Estimates from a network trained on simulations (not calculations):

- K4HfSbF11 (P-1): ML-r2SCAN shifted to the HSE06 gap long-wavelength birefringence 0.0265
- Be₂MgCs₈As₂P₄ (Cm, no. 8): ML-r2SCAN+rVV10 shifted to the HSE06 gap long-wavelength birefringence 0.30
- C8I12Cl4FeN6 (P-1): ML-r2SCAN+rVV10 shifted to the HSE06 gap long-wavelength birefringence 0.32
- V₂YDyO₈ (Imm2, no. 44): ML-r2SCAN shifted to the HSE06 gap long-wavelength birefringence 0.148
- C₆H₆N₉Ag₃O₃ (P-62c, no. 190): ML-r2SCAN+rVV10 shifted to the HSE06 gap long-wavelength birefringence 0.30
- Li16TiIr7O24 (C2): ML-r2SCAN shifted to the HSE06 gap long-wavelength birefringence 0.98
- W₁₄Y₂S₁₄I₇Br₁₀ (Imm2, no. 44): ML-r2SCAN+rVV10 shifted to the HSE06 gap long-wavelength birefringence 0.142
- OSiCZn (P3m1): ML-r2SCAN shifted to the HSE06 gap long-wavelength birefringence 0.127
- PmI3 (P63/mmc): ML-r2SCAN+rVV10 shifted to the HSE06 gap long-wavelength birefringence 0.076
- ScRbSe₂ (R-3m, no. 166): ML-r2SCAN+rVV10 shifted to the HSE06 gap long-wavelength birefringence 0.156
- La6V2H11C6O3 (Pna21): ML-r2SCAN+rVV10 shifted to the HSE06 gap long-wavelength birefringence 0.128
- CrPdO₈S (P1, no. 1): ML-r2SCAN shifted to the HSE06 gap long-wavelength birefringence 0.38
- Ag₃SbTe₃ (R-3, no. 148): ML-r2SCAN shifted to the HSE06 gap with spin–orbit coupling long-wavelength birefringence 0.43
- Sn₈H₁₂P₂O₃ (P2₁, no. 4): ML-r2SCAN+rVV10 shifted to the HSE06 gap long-wavelength birefringence 0.095
- Cs₂SiTe₃ (C2/m, no. 12): ML-r2SCAN shifted to the HSE06 gap long-wavelength birefringence 0.172
- Nb₂CaLiO₆F (Imma, no. 74): ML-r2SCAN shifted to the HSE06 gap long-wavelength birefringence 0.075
- KHP2O4 (P21/c): ML-r2SCAN+rVV10 shifted to the HSE06 gap long-wavelength birefringence 0.050
- H₃₀C₁₅S₂N₆O₁₂ (P2₁, no. 4): ML-r2SCAN+rVV10 shifted to the HSE06 gap long-wavelength birefringence 0.120
- CoTiThLi₂S₆ (P-1, no. 2): ML-r2SCAN shifted to the HSE06 gap long-wavelength birefringence 0.35
- AuLa₂CsTe₄ (Cmcm, no. 63): ML-r2SCAN+rVV10 shifted to the HSE06 gap long-wavelength birefringence 0.087
- HgLa₄OS₆ (P6₃mc, no. 186): ML-r2SCAN shifted to the HSE06 gap long-wavelength birefringence 0.0253
- RbH₂SI (Pmma, no. 51): ML-r2SCAN+rVV10 shifted to the HSE06 gap long-wavelength birefringence 0.102
- ZnPO(FO3)2 (P21/c): ML-r2SCAN+U shifted to the HSE06 gap long-wavelength birefringence 0.46
- Ba₄N₂HCl (R-3m, no. 166): ML-r2SCAN+rVV10 shifted to the HSE06 gap long-wavelength birefringence 0.0160
- InAgAt₄ (I-4, no. 82): ML-r2SCAN+rVV10 shifted to the HSE06 gap long-wavelength birefringence 0.0105
- SeO₃ (P-1, no. 2): ML-r2SCAN shifted to the HSE06 gap long-wavelength birefringence 0.119
- BaCa4U3O14 (Cmce): ML-r2SCAN shifted to the HSE06 gap long-wavelength birefringence 0.031
- Cd₃Tl₃RbK₂Cl₁₈ (P2₁/m, no. 11): ML-r2SCAN shifted to the HSE06 gap with spin–orbit coupling long-wavelength birefringence 0.031
- FrH₂Cl₃ (C2/c, no. 15): ML-r2SCAN+rVV10 shifted to the HSE06 gap long-wavelength birefringence 0.133
- PbAgNaBr₆ (P312, no. 149): ML-r2SCAN+rVV10 shifted to the HSE06 gap long-wavelength birefringence 0.31
- C₈H₁₂N₆NiO₆ (P2₁/c, no. 14): ML-r2SCAN+rVV10 shifted to the HSE06 gap long-wavelength birefringence 0.247
- B₃AsP₂ (Imm2, no. 44): ML-r2SCAN+rVV10 shifted to the HSE06 gap long-wavelength birefringence 0.0155